According to ML-r²SCAN+rVV10, Im-3m Na(110)/4H SiC(10-10) (remark: this method failed a lab check) has an ideal work of separation (W_sep) of 1.61 J/m^2.
At the ML-r²SCAN+rVV10 level, amorphous Zr69P31 oxynitride with 16% N (remark: a learned potential made the glass) shows a ΔEf of -2.99 eV per atom.
At the ML-r²SCAN+rVV10 with HSE06 band edges level, MgF₂(101) (rutile type) with a Pd(001) overlayer shows an n-type Schottky barrier of 3.79 eV.
According to ML-r²SCAN+U, NiSbPO₄ [Pmc2₁, no. 26] has a bulk modulus K of 68 GPa.
According to ML-HSE06 + SOC, MgS/GaP on GaSb(001) (remark: this method failed a lab check) has a valence band step from GaP to MgS of -1.98 eV.
According to ML-r²SCAN with HSE06's shift, glassy Ga₁₅Sb₁₉Se₆₆ (remark: a learned potential made the glass; this method failed a lab check) has an estimated Tauc bandgap Eg of 1.38 eV.
According to ML-r²SCAN, melt-quenched amorphous Fe₇₄B₂₀Sc₆ (remark: a learned potential made the glass; the modulus is about 15% above a fully relaxed glass's) has a tensile modulus of 158 GPa.
According to ML-r²SCAN+rVV10, SnInAgSe₄ [I-4, no. 82] has a CBM effective mass of 0.160 mₑ.
At the ML model of a dielectric-dependent hybrid + SOC level, the AgNbO₃–KTaO₃ heterointerface grown on Sr₀.₅Ca₀.₅TiO₃(001) (remark: this method failed a lab check) shows a conduction band step from AgNbO₃ to KTaO₃ of 0.65 eV.
According to ML-r²SCAN+rVV10, Pd₃Ag₄Se₈ [R-3m, no. 166] has a bare plasma frequency ωpl of 2.40 eV.
At the ML-HSEsol level, AgHg2AlTe4 [I-42m] shows an E_f of -0.33 eV per atom.
At the ML-r²SCAN level, B₁₅C₂₄H₁₃ [P-6, no. 174] shows an estimated band-gap energy of 0.77 eV.
At the ML-r²SCAN level, Ag₂CaO₂ [P-3m1, no. 164] shows a shear elastic modulus of 28.9 GPa.
At the ML-r²SCAN level, a neutral Al vacancy in MgGa9Al2 [P6/mmm] (Al-rich) shows an E_form of 0.08 eV.
At the ML-r²SCAN level, HgRbCs₂F₆ [Fm-3m, no. 225] shows an E_f of -2.35 eV per atom.
At the ML-r²SCAN+rVV10 level, glassy Si₀.₇₈La₀.₂₂O₁.₄₉₄N₀.₂₆₄ (remark: a learned potential made the glass) shows a tensile modulus of 85 GPa.
At the ML-HSE06 level, In₃AsO₇ [R3, no. 146] shows an estimated band-gap energy of 2.69 eV.
At the ML-r²SCAN level, CaNb2O6 [Pnma] shows a bulk modulus K of 130 GPa.
According to ML-r²SCAN+rVV10, glassy 47.7SiO₂–30.1MgO–18.7TeO₂–3.6K₂O (mol%) (remark: a learned potential made the glass) has a tensile modulus of 64 GPa.
According to ML-r²SCAN, a v_Se⁰ center in Cd₅Zn₄Mg₃Se₁₂ [Cmme, no. 67] (μ_Se at the Se-rich limit) has an E_form of 3.01 eV.
At the ML-r²SCAN level, a Re₃Ca electrode on amorphous HfO₂ (remark: a learned potential made the glass) shows an unrelaxed work of adhesion of 2.71 J/m^2.
At the ML-r²SCAN+rVV10 with HSE06 band edges level, Fm-3m BaS(100) on Fm-3m RbBr(100) shows a valence band step from RbBr to BaS of 1.70 eV.
According to ML-r²SCAN, WYN₃ [Pmc2₁, no. 26] has a CBM effective mass of 0.82 mₑ.
At the ML-r²SCAN with hybrid band edges level, amorphous Sc0.6In0.4O0.91N0.39 on 4H-SiC (remark: a learned potential made the glass; this method failed a lab check) shows an electron tunneling barrier of -1.19 eV.